Surrogate-model predictions

Formula & Space group & Case & Method & Remark & Result \\
\hline
monoclinic ZrO2 & - & Ta_Zr-Cl_i complex & ML-predicted HSE06 & shallow levels aren't counted & transition level for 0/-1 relative to the VBM 4.62 eV \\
SrTiO3 & I4/mcm & +1 state of Ni interstitial, tetragonal & surrogate r2SCAN & - & migration barrier 1.61 eV \\